# Values estimated by a neural network for known or invented materials (not first-principles results)

Ni3Se4O10Br2 [C2, monoclinic] by ML-r²SCAN+U and HSE06 → static ε_r 7.9
amorphous Hf89Ni6Al5 oxide by ML-r²SCAN with HSE06's shift (remark: a learned potential made the glass; this method failed a lab check) → estimated optical band gap (Tauc) 5.08 eV
Zr5Ge3 on ZnTe(001) by ML-r²SCAN with HSE06 band edges (remark: this method failed a lab check) → electron barrier height 1.21 eV
amorphous As93Al7 oxynitride with 22% N by an ML model of a learned potential → mass density ρ_m 3.87 g/cm3
two-layer Ta2NiS6 by ML-r²SCAN+rVV10 (remark: this method failed a lab check) → work of separation 0.328 J/m²
largely disordered Ni3Hf/a-SiO2 gate stack by ML-r²SCAN (remark: a learned potential made the glass) → unrelaxed work of adhesion 2.45 J/m²
Al0.8125In0.1875As/ZnTe0.0625Se0.9375 (substrate: InP(001)) by ML-HSE06 + spin-orbit coupling (remark: this method failed a lab check) → VBM of In0.1875Al0.8125As relative to ZnSe0.9375Te0.0625 0.34 eV
MgBiO2F [P4mm, tetragonal] by ML-HSE06 → estimated bandgap energy 3.38 eV